Machine-learning estimates, not calculations

- α-Al2O3 [R-3c], interstitial Cr next to interstitial vanadium (V, which isn't a vacancy): ML-DFT-HSE06 (remark: shallow levels aren't counted) (+1/0) CTL above the VBM 6.25 eV